crystal	symmetry	theory	predicted bandgap energy [eV]
AgCsTeSe$_3$	P2$_1$/c	ML-r²SCAN+rVV10	1.53
Ni2Al2O5	Cm	ML-r²SCAN+U	3.08
Al$_2$NbTi$_3$	P$\bar{3}$m1	ML-r²SCAN	0.00
Ag$_3$Cu$_4$Am$_4$NaO$_{12}$	Cmcm	ML-r²SCAN	0.00